Estimates, from a fitted model

Columns: ML-estimated thermal conductivity [W/m·K]; ML-estimated compression modulus [GPa]; ML-estimated formation energy [eV/atom]
Dy2Os2O7: 3.72 200 -2.4
CrAs2: 6.4 120 -0.22
SrFBaBiS3: 0.78 43 -2.0
FeGa1.99Cr0.01O4: 6.0 190 -2.1
MgInSnAs3: 3.79 55 -0.34
AlCr2As3: 3.83 90 -0.39
Ho2Al3AgGeC3: 18.0 130 -0.51
Pr0.18Zr1.82Sb: 5.4 100 -0.8
CsSrCaF5: 1.24 42 -3.9
Hf3Se4O: 2.42 74 -1.9
Rb3Bi2I6F3: 0.309 17 -1.5
As0.03P0.97: 13.9 24 -0.02
In2TeSe4: 0.75 23 -0.45
NiGe3P4: 8.5 90 -0.22
CaO2S4: 2.50 26 -1.3
NaBiSeO: 0.92 49 -1.1
Cd3(PSe4)2: 0.96 33 -0.42
CrO (space group P63/mmc): 15.8 150 -1.9
Eu0.94Sr0.06O: 2.21 110 -3.1
Ba2SnS3: 0.82 39 -1.8
K2AgAu3I8: 0.273 12 -0.54
Mg2Ge0.95Si0.05 (space group Fm-3m): 4.79 54 -0.36
Li4AuI7: 0.64 14 -0.9
Pb2Pr2HoAuO10: 1.62 130 -2.2